Estimates, from a fitted model

# ML-estimated fundamental gap [eV]; ML-estimated melting point [K]
CdSi$_{0.8}$Sn$_{0.2}$P$_{2}$ (I$\bar{4}$2d), 2.08 1300
Sn$_{3}$P$_{0.8}$V$_{0.2}$O$_{4}$F$_{3}$, 3.14 780
CdSmRbSe$_{3}$, 2.43 1400
GaMg$_{2}$CuS$_{4}$, 3.11 1500
In$_{2}$Cd$_{2}$S$_{5}$, 2.50 1200
Cs$_{2}$AgBi$_{0.2}$Sb$_{0.8}$Br$_{6}$, 2.14 800
Hg$_{3}$Ag$_{2}$S$_{4}$, 1.78 870
Li$_{2}$CsSbS$_{4}$ (I$\bar{4}$2m), 2.73 950
BaMgF$_{3.96}$H$_{0.04}$, 9.51 1200
Sn$_{0.65}$Ca$_{0.35}$Se, 1.03 1200
Ga$_{1.99}$Cu$_{0.03}$Se$_{2.97}$, 2.10 1300
Na2Ir(HO)6, 1.67 660
NaTa$_{3}$Te$_{2}$O$_{12}$, 4.09 1400
Mn$_{3}$Dy$_{2}$Rb$_{6}$H$_{33}$, 3.26 650
Al$_{0.44}$In$_{0.56}$Te$_{2}$Cu, 1.40 1100
ScCu(PSe3)2, 1.52 1100
Al$_{2}$GdBrO$_{4}$, 5.75 1900
K$_{0.8}$Zn$_{0.2}$Ge$_{1.8}$Ga$_{0.2}$N$_{3}$, 3.16 1500
Cs$_{2}$GeTe$_{3}$, 1.36 850
BaTm$_{1.92}$Er$_{0.08}$Se$_{4}$, 2.15 1800
La$_{3}$In$_{0.9}$Ga$_{0.1}$Ge$_{0.5}$S$_{7}$, 2.57 1600
Cd$_{3}$AsSe$_{4}$I, 2.14 990
AlAs$_{0.71}$P$_{0.29}$, 2.15 2000
FeCd$_{4}$Mn$_{2}$Te$_{9}$, 0.90 1000
BiHoSbHO$_{4}$, 2.35 1300
Sb$_{0.9}$Ir$_{0.1}$TeI, 0.93 710
Y3Te6Ga, 0.92 1400
Bi$_{4}$SnAg$_{2}$Te$_{7}$S$_{2}$, 0.36 870
Zn(BS3)2, 2.97 820
Al$_{3}$NaSe$_{5}$, 3.52 1100
Zr$_{0.8}$Cu$_{0.5}$Ge$_{0.2}$Pb$_{1.75}$O$_{4}$, 2.49 1400
Lu$_{5.9}$Sn$_{0.1}$TeO$_{12}$, 4.44 2500